{"formula": "R-3m Bi(01-12) on P63mc AlN(10-10)", "xc": "ML-r²SCAN+rVV10 with HSE06 band edges", "remark": "this method failed a lab check", "ΦBn [eV]": 3.06}
{"formula": "Bi2MgO5", "sg": "Cmcm", "xc": "ML-r²SCAN+U", "bulk modulus B [GPa]": 108}
{"formula": "amorphous Ga20.8Zn19.5Sn3O56.7", "xc": "ML-r2SCAN", "remark": "a learned potential made the glass", "total dielectric constant (electronic + ionic)": 12.4}
{"formula": "amorphous Ge57Zr20Ti12Bi11 oxide", "xc": "ML-r²SCAN+rVV10", "remark": "a learned potential made the glass", "mass density [g cm⁻³]": 4.75}
{"formula": "IrO2(110) (P4_2/mnm)/SrZnO2(001) (Pnma) junction", "xc": "ML-r²SCAN+rVV10", "remark": "this method failed a lab check", "work of separation [J/m²]": 2.18}
{"formula": "Zn6FeCo3Sb8", "sg": "P4/nmm", "case": "(112) facet", "xc": "ML-r²SCAN+rVV10", "E_surf [J/m²]": 0.82}
{"formula": "FrGdS2", "sg": "R-3m", "case": "(0001) facet, from the bulk band edges", "xc": "ML-HSE06", "ionization energy [eV]": 2.32}
{"formula": "BaPdP3", "sg": "I4mm", "xc": "ML-r²SCAN+rVV10", "bulk modulus B [GPa]": 87}
{"formula": "Mn13Nb6C18O2", "sg": "R-3m", "case": "(0001) facet", "xc": "ML-r2SCAN", "workfunction [eV]": 5.95}
{"formula": "PbTiO3/AgNbO3 heterostructure, (001) orientation, at the in-plane lattice constant of NaNbO3", "xc": "an ML model of a dielectric-dependent hybrid+SOC", "remark": "this method failed a lab check", "conduction band offset (AgNbO3 relative to PbTiO3) [eV]": -0.52}
{"formula": "AuSi15N8P8", "sg": "C2", "case": "(221) facet", "xc": "ML-r2SCAN", "E_surf [J/m²]": 1.33}
{"formula": "K4MnSc3O8(OH)4", "sg": "P-4", "xc": "ML-r2SCAN", "predicted Eg [eV]": 0.72}